1. Tl2Si2S5 (C2/c): ML-r2SCAN+rVV10 shear modulus G 9.0 GPa
2. NbRuIn3 (Pm-3m): ML-r2SCAN shear modulus G 50 GPa
3. K2MgZn2Se4 (C2/m): ML-r2SCAN+rVV10 shear modulus G 20.2 GPa
4. lanthanum oxide (La2O3) (P21/m): ML-r2SCAN shear modulus G 36.2 GPa
5. CoCIn (C2/m): ML-r2SCAN+rVV10 shear modulus G 43.5 GPa
6. Ca2ZnIn (Fm-3m): ML-PBEsol shear modulus G 23.1 GPa
7. Zr7Sc2As4N3 (I4/mcm): ML-PBEsol shear modulus G 80 GPa
8. MgPbO3 (R-3): ML-r2SCAN shear modulus G 62 GPa
9. Er5Li2Bi (I4/mcm): ML-r2SCAN shear modulus G 24.2 GPa
10. Nb5Cu4Ni (P4/mmm): ML-r2SCAN shear modulus G 48.5 GPa
11. Pa2Ni9As (Pmmm): ML-r2SCAN shear modulus G 66 GPa
12. YScNiS4 (Pc): ML-r2SCAN shear modulus G 42.5 GPa
13. Zr2CoPdCu2In2 (P-4m2): ML-r2SCAN shear modulus G 53 GPa
14. Hf2NiGa3 (R3m): ML-r2SCAN shear modulus G 85 GPa
15. NiMnTe3O12 (P21/c): ML-r2SCAN+U shear modulus G 63 GPa
16. Li15Au17 (I4/mmm): ML-r2SCAN shear modulus G 23.4 GPa
17. Sr3FeWO7 (R-3): ML-r2SCAN shear modulus G 53 GPa
18. Ca4Ag3Ga (Pmm2): ML-r2SCAN shear modulus G 15.5 GPa
19. Ca2InGa7 (P-4m2): ML-r2SCAN shear modulus G 23.5 GPa
20. KZnVO4 (I-4): ML-r2SCAN shear modulus G 14.4 GPa
21. Rb2Pb2S3 (Pmma): ML-r2SCAN+rVV10 shear modulus G 9.2 GPa
22. Tm5Co2Bi (I4/mcm): ML-r2SCAN shear modulus G 24.9 GPa
23. V9Cu3Ni4 (P4/mmm): ML-r2SCAN shear modulus G 71 GPa
24. Cr2CoRh3 (Cmmm): ML-r2SCAN shear modulus G 111 GPa
25. Tl6Cd3Hg3S2 (P4/m): ML-r2SCAN shear modulus G 7.2 GPa
26. BaCeSc2S4 (Cmc21): ML-r2SCAN shear modulus G 40.4 GPa
27. NdRhAl (P-62m): ML-r2SCAN shear modulus G 32.8 GPa
28. Sn2GeO4 (P42/mbc): ML-r2SCAN shear modulus G 28.6 GPa
29. NiPtC (P4/mmm): ML-r2SCAN shear modulus G 79 GPa
30. Sr2LaSn (P21/m): ML-r2SCAN shear modulus G 16.6 GPa
31. AgBi2Se4 (C2/m): ML-r2SCAN+rVV10 shear modulus G 11.8 GPa
32. Na2Co(SeO4)2·2H2O (P-1): ML-r2SCAN+U shear modulus G 23.8 GPa